According to ML-r2SCAN, Mg3Zr2 in C2/m has a ρλ of 22.0 ×10⁻¹⁶ Ω m².
At the ML-r2SCAN level, Sc8Zn2AgSnIr3 in P4mm shows a ρλ of 20.0 ×10⁻¹⁶ Ω m².
According to ML-r2SCAN+rVV10, Tl7SnTe5 in Cmcm has a ρλ of 68 ×10⁻¹⁶ Ω m².
According to ML-r2SCAN, Rh2Ir2Ni in C2/c has a ρλ of 8.5 ×10⁻¹⁶ Ω m².
At the ML-r2SCAN level, Ca2HfGa3Sb3 in I4/m shows a ρλ of 33.2 ×10⁻¹⁶ Ω m².
According to ML-r2SCAN, YSn2 in Fd-3m has a ρλ of 17.3 ×10⁻¹⁶ Ω m².
According to ML-r2SCAN, Mo2Ni6Ru in C2/m has a ρλ of 11.8 ×10⁻¹⁶ Ω m².
According to ML-r2SCAN, Nb3Al3Pt10Rh5 in P4/mmm has a ρλ of 21.1 ×10⁻¹⁶ Ω m².
According to ML-r2SCAN, BaZnGaAl2 in R3m has a ρλ of 18.8 ×10⁻¹⁶ Ω m².
At the ML-r2SCAN level, SrAlSn in C2/m shows a ρλ of 59.6 ×10⁻¹⁶ Ω m².
At the ML-r2SCAN level, RhPd3Ni2 in P4/mmm shows a ρλ of 7.1 ×10⁻¹⁶ Ω m².
At the ML-r2SCAN level, Ca2Mg9VIn4 in Pmm2 shows a ρλ of 31.5 ×10⁻¹⁶ Ω m².